# ML estimates for possibly hypothetical materials (not first-principles results)

β-Gd2O3/β-AlGaO3 on β-Al0.5In0.25Ga1.25O3(010) by an ML model of a dielectric-dependent hybrid + spin-orbit coupling (remark: this method failed a lab check) → electron barrier from the first layer into the second -0.2 eV
Ni3Pt/Al2O3 interface by ML-r2SCAN (remark: a learned potential made the glass) → unrelaxed work of separation 1.5 J/m²